Surrogate-model predictions

formula & symmetry & system & theory & remark & result \\
\hline
β-Ga2O3 & C2/m & As on O's site next to Ta on Ga's site & surrogate HSE06 & - & neutral complex dissociation energy 1.85 eV \\
cubic InP & F-43m & Ga_In-K_i complex & ML-estimated HSE06 & - & binding energy (attraction positive) for Ga_In(0) + K_i(+1) → Ga_In–K_i(+1) 0.06 eV \\
SiC & - & interstitial Cr atom, q = +2, 4H & ML-estimated HSE06 & - & migration barrier 3.25 eV \\
alpha-Al2O3 & - & Ni at an interstitial site as a nearest neighbour of substitutional Y on the Al site & ML-HSE06 & shallow levels aren't counted & energy of the 0/-1 transition above the valence band top 7.52 eV \\
polar orthorhombic HfO2 & - & extra Mn atom between lattice sites directly beside a single Lu atom replacing Hf & estimated HSE06 & - & binding energy (positive if they attract) (between neutral defects) 3.47 eV \\
GaAs & - & vacancy-assisted P on As sites (with V_As) with charge +3, zinc-blende & surrogate r2SCAN & - & kinetic barrier to long-range diffusion 2.14 eV \\
hexagonal GaN & - & Cl on N's site next to Ge on Ga's site & ML-predicted HSE06 & - & binding energy with the Fermi level at the conduction band's bottom 0.55 eV \\
diamond cubic Si & Fd-3m & nearest-neighbour pair of the Ni_i defect and a single Be interstitial & estimated HSE06 & - & binding energy (positive if they attract) (Fermi level at mid-gap) 0.41 eV \\
monoclinic ZrO2 & - & nearest-neighbour pair of Ga substituting for Zr and Li on the Zr sublattice & ML-predicted HSE06 & - & binding energy (positive if they attract) (Ga_Zr(-1) + Li_Zr(0) → Ga_Zr–Li_Zr(-1)) 0.91 eV \\
w-AlN & - & N monovacancy with Sb at a site normally held by Al as its nearest neighbour & ML-HSE06 & - & binding energy (positive if they attract) (Fermi level at mid-gap) 0.7 eV \\
Si3N4 & P63/m & Al in interstitial configuration with charge -1, β-phase & surrogate HSE06 & - & diffusion barrier 0.53 eV \\
bulk hexagonal BN & - & Si at a N site beside substitutional As on the N sublattice & ML-HSE06 & - & energy gain upon As_N(+1) + Si_N(+2) → As_N–Si_N(+3) 0.68 eV \\